# Estimates from a network trained on simulations (not simulated directly)

Calculations on a neutral scandium vacancy defect (Vac_Sc) in tetragonal ScInSn in I4₁/amd, no. 141 (scandium chemical potential at its upper limit) with ML-r²SCAN yield an E_form of 1.8 eV.
Calculations on the Ga₀.₄₃₇₅Al₀.₅₆₂₅As/In₀.₁₂₅Ga₀.₈₇₅As₀.₆₈₇₅P₀.₃₁₂₅ heterojunction, (001) orientation, at the in-plane lattice constant of In₀.₄₃₇₅Ga₀.₅₆₂₅P with ML-HSE06 + spin-orbit coupling (remark: this method failed a lab check) yield an Ec(In₀.₁₂₅Ga₀.₈₇₅As₀.₆₈₇₅P₀.₃₁₂₅) - Ec(Al₀.₅₆₂₅Ga₀.₄₃₇₅As) of -0.3 eV.
With ML-r2SCAN with HSE06's shift, we obtain for Si₂₀.₁Ti₉.₉Al₂.₇B₁.₄O₆₆ glass (remark: a learned potential made the glass; this method failed a lab check) an estimated Tauc gap of 4.7 eV.
Calculations on the Cd(0001)–KCl(001) interface with ML-r2SCAN+rVV10 with HSE06 band edges yield an electron Schottky barrier of 2.8 eV.
With ML-r²SCAN, we obtain for V8P in I4/mmm a ΔHf of -0.3 eV per atom.
Calculations on orthorhombic Cu₁₂SbTe₁₆P₃ in Fmmm, no. 69 with ML-r2SCAN+rVV10 yield a K0 of 56 GPa.
Calculations on amorphous Ta49La26Si25 oxide with ML-HSE06 (remark: a learned potential made the glass) yield an estimated electronic band gap taking tail states into account of 5.1 eV.
Calculations on a neutral N vacancy in MoTiN2 in I41/amd (N-rich) with ML-r²SCAN yield an E_form of 1.1 eV.
Calculations on a rubidium vacancy defect (Vac_Rb) in orthorhombic RbCuZrS₃ in Cmcm, no. 63 with ML-r2SCAN with HSE06 band edges (remark: further charges may be stable) yield an acceptor level (0/-) above Ev of 0.0 eV.
With ML-r²SCAN, we obtain for a neutral O vacancy in LaHfNbO6 in Pna21 (O-rich) an E_form of 6.4 eV.
With ML-r²SCAN, we obtain for orthorhombic CsCuUOS₂ in Cmcm, no. 63 an estimated bandgap of 0.3 eV.
Calculations on tetragonal KMnCl₃ in P4/mbm, no. 127 with ML-r2SCAN+U and HSE06 yield an electronic part of the relative permittivity (εel) of 2.9.